# Output of a DFT surrogate for materials that may not exist (not simulated directly)

- Mg3AsN in Pm-3m: ML-r2SCAN+rVV10 electron effective mass 0.32 m0
- monoclinic CsRbSiAg2S4 in No. 4: ML-r2SCAN+rVV10 electron effective mass 0.38 m0
- K2MnGeF6 in R-3: ML-r2SCAN+U electron effective mass 1.11 m0
- monoclinic U3Si3H6N8F6 in No. 14: ML-r2SCAN+rVV10 electron effective mass 14.0 m0
- cubic Rb6AsO5Br in No. 216: ML-r2SCAN+rVV10 electron effective mass 0.45 m0
- K2Na3TlBr6 in C2/m: ML-r2SCAN+rVV10 electron effective mass 0.75 m0
- monoclinic Cs9Rb6Na5Hf10Se30 in No. 4: ML-r2SCAN+rVV10 electron effective mass 1.52 m0
- tetragonal Cs3PaNp2O9 in No. 87: ML-r2SCAN electron effective mass 10.6 m0